Machine-learning estimates, not calculations

## Tl(0001)–Sr-terminated SrZrO$_{3}$(010) interface
surrogate r²SCAN+rVV10 results
remark: this method failed a lab check: a work of adhesion's change between two substrates
work of separation: 0.6 J/m²

## P-3m1 Nd2O2Se(0001) on P42/nmc ZrO2(100)
surrogate r²SCAN+rVV10 results
work of separation: 1.79 J/m²

## PdTe(0001) [P6$_{3}$/mmc]/YGe$_{3}$(001) [Cmcm] stack
surrogate r²SCAN+rVV10 results
work of separation: 2.55 J/m²

## La(001)–BeAl$_{2}$O$_{4}$(101) interface
surrogate r²SCAN+rVV10 results
remark: this method failed a lab check: a work of adhesion's change between two substrates
work of separation: 1.78 J/m²

## WC(10$\bar{1}$1) [P$\bar{6}$m2]/ErAs(100) [Fm$\bar{3}$m] stack
surrogate r²SCAN+rVV10 results
work of separation: 2.31 J/m²

## Y$_{4}$C$_{5}$(010) [Pbam]/GaSe(0001) [P$\bar{6}$m2] stack
surrogate r²SCAN+rVV10 results
remark: this method failed a lab check: work of separation
work of separation: 0.84 J/m²

## VNi$_{3}$(112) [I4/mmm]/TaAs(101) [I4$_{1}$md] stack
surrogate r²SCAN+rVV10 results
work of separation: 3.83 J/m²

## Mo$_{3}$Si(100) [Pm$\bar{3}$n]/Zr$_{3}$Si(100) [P4$_{2}$/n] stack
surrogate r²SCAN+rVV10 results
work of separation: 4.13 J/m²

## NaH(100) [Fm$\bar{3}$m]/Mg$_{3}$Sb$_{2}$(0001) [P$\bar{3}$m1] stack
surrogate r²SCAN+rVV10 results
work of separation: 0.64 J/m²

## InTe(111) [Fm$\bar{3}$m]/Mo$_{2}$N(100) [I4$_{1}$/amd] stack
surrogate r²SCAN+rVV10 results
work of separation: 1.73 J/m²

## Pd$_{3}$Sn(110) [Pm$\bar{3}$m]/TlInS$_{2}$(10$\bar{1}$2) [P6$_{3}$/mmc] stack
surrogate r²SCAN+rVV10 results
remark: this method failed a lab check: work of separation
work of separation: 1.75 J/m²

## InTe(111) [Fm$\bar{3}$m]/HfB$_{12}$(100) [Fm$\bar{3}$m] stack
surrogate r²SCAN+rVV10 results
work of separation: 1.53 J/m²

## Ca$_{2}$Pt$_{3}$O$_{8}$(0001) [R$\bar{3}$m]/ZnO(10$\bar{1}$0) [P6$_{3}$mc] stack
surrogate r²SCAN+rVV10 results
work of separation: 1.42 J/m²

## NbSi$_{2}$(10$\bar{1}$1) [P6$_{2}$22]/Tm(0001) [P6$_{3}$/mmc] stack
surrogate r²SCAN+rVV10 results
work of separation: 3.44 J/m²

## Ni$_{3}$B(010) [Pnma]/RuAl(110) [Pm$\bar{3}$m] stack
surrogate r²SCAN+rVV10 results
work of separation: 4.97 J/m²

## Cu(100) [Fm$\bar{3}$m]/TiO$_{2}$(100) [P4$_{2}$/mnm] stack
surrogate r²SCAN+rVV10 results
remark: this method failed a lab check: work of separation
work of separation: 0.95 J/m²

## TaB(010) [Cmcm]/Y$_{2}$Ge$_{2}$O$_{7}$(001) [P4$_{3}$2$_{1}$2] stack
surrogate r²SCAN+rVV10 results
remark: this method failed a lab check: work of separation
work of separation: 2.7 J/m²

## P4/nmm Ta2Se(001) on Aea2 Si2CN4(100)
surrogate r²SCAN+rVV10 results
remark: this method failed a lab check: work of separation
work of separation: 0.52 J/m²

## CuAu(001) [P4/mmm]/Pd$_{4}$Se(100) [P$\bar{4}$2$_{1}$c] stack
surrogate r²SCAN+rVV10 results
work of separation: 3.89 J/m²

## Cu$_{15}$Si$_{4}$(100) [I$\bar{4}$3d]/K$_{2}$UO$_{4}$(001) [I4/mmm] stack
surrogate r²SCAN+rVV10 results
remark: this method failed a lab check: work of separation
work of separation: 0.89 J/m²

## Cu(110) [Fm$\bar{3}$m]/Cu$_{2}$CdSnS$_{4}$(103) [I$\bar{4}$2m] stack
surrogate r²SCAN+rVV10 results
remark: this method failed a lab check: work of separation
work of separation: 1.77 J/m²

## ThRh$_{3}$(110) [Pm$\bar{3}$m]/Zr(0001) [P6$_{3}$/mmc] stack
surrogate r²SCAN+rVV10 results
work of separation: 5.57 J/m²

## RbF(100) [Fm$\bar{3}$m]/KO(110) [Cmce] stack
surrogate r²SCAN+rVV10 results
work of separation: 0.34 J/m²

## P6/mmm NbAu2(11-20) on P63/mmc MoSe2(0001)
surrogate r²SCAN+rVV10 results
remark: this method failed a lab check: work of separation
work of separation: 1.17 J/m²